Estimates, from a fitted model

# ML-estimated incompressibility [GPa]; ML-estimated average volume per atom [Å³]; ML-estimated Vickers hardness H_V [GPa]
Co<sub>5</sub>Ge<sub>3</sub>: 180, 12.10, 6.7
Fe<sub>3</sub>Si<sub>3</sub>As<sub>2</sub>O<sub>12</sub>: 80, 12.04, 6.1
Rb<sub>0.49</sub>Cs<sub>0.51</sub>I: 12, 48.3, 0.14
In2SiO4: 90, 13.73, 7.9
Ba<sub>2</sub>CuS<sub>4</sub>: 46, 25.2, 2.3
Cs<sub>3</sub>N: 10, 43.8, 0.68
SnCl<sub>4</sub>: 8, 31.7, 0.56
Fe<sub>3</sub>Ag<sub>2</sub>Te<sub>3</sub>I<sub>23</sub>: 12, 39.3, 0.9
Sn(MoO<sub>4</sub>)<sub>2</sub>: 44, 15.31, 4.5
PBrO: 11, 24.0, 1.4
Ba2Nb5F9: 77, 15.77, 5.3
Cs<sub>3</sub>CdCl<sub>5</sub>: 14, 35.1, 0.52
Au<sub>0.2</sub>Pd<sub>0.8</sub>: 190, 15.19, 1.1
TiMn2C: 180, 11.08, 12
Mn3Pt0.97Pd0.03: 110, 14.06, 4.3
LaBF<sub>6</sub>: 60, 12.76, 3.5
ReP<sub>6</sub>PbO<sub>18</sub>: 43, 13.45, 5.5
Ba2FeReS6: 56, 23.1, 3.0
BiN: 76, 17.87, 3.2
InCl<sub>4</sub>S<sub>8</sub>: 13, 26.7, 0.9
LiInFe<sub>4</sub>O<sub>8</sub>: 160, 10.92, 7.6
Zr<sub>6</sub>Nb<sub>5</sub>Pd<sub>7</sub>: 150, 18.04, 4.6
GeH2: 10, 14.25, 1.6
Y<sub>3</sub>Hg<sub>3</sub>Rh: 80, 23.3, 2.9
Na<sub>4</sub>Yb<sub>2</sub>CdAs<sub>2</sub>P<sub>2</sub>: 45, 22.8, 3.3
W<sub>0.05</sub>Mo<sub>0.95</sub>SO<sub>6</sub>: 25, 13.83, 3.3
S3Sb3.14Te3.86: 27, 28.7, 0.8
CeTi<sub>2</sub>Cd<sub>2</sub>GeO<sub>10</sub>: 150, 12.32, 6.7
EuAl<sub>1.36</sub>Ga<sub>2.64</sub>: 57, 20.8, 3.8
Pb<sub>2</sub>HfZrO<sub>6</sub>: 120, 14.29, 5.3
HfAl<sub>0.76</sub>Zn<sub>2.24</sub>: 110, 16.44, 4.4
LaNi4Sb12 (Im-3): 90, 23.0, 5.2